Estimates for ideal, clean interfaces

RuAl(100) [Pm-3m] on a TaNi3(001) [Pmmn] substrate
functional: ML-predicted r2SCAN+rVV10
separation work: 4.83 J m-2

ZrB12(111) [Fm-3m] on a TaNi2(110) [I4/mmm] substrate
functional: ML-predicted r2SCAN+rVV10
separation work: 5.45 J m-2

Pbcn AlTaO4(010) on Imm2 SrSi6N8(100)
functional: ML-predicted r2SCAN+rVV10
separation work: 3.09 J m-2

AuSn4(001) [Ccce] on a SnO2(101) [P42/mnm] substrate
functional: ML-predicted r2SCAN+rVV10
remark: this method failed a lab check: work of separation
separation work: 1.12 J m-2